# Output of a DFT surrogate for possibly hypothetical materials (not simulated directly)

Calculations on a film of tetragonal Hf₃Si₂(111) on hexagonal MnTe(0001) with ML-r2SCAN+rVV10 (remark: this method failed a lab check) yield an interface separation energy of 1.93 J m-2. Calculations on a film of pyrochlore La₂Zr₂O₇(110) on hexagonal WC(112̄0) with ML-r2SCAN+rVV10 (remark: this method failed a lab check) yield an interface separation energy of 1.50 J m-2.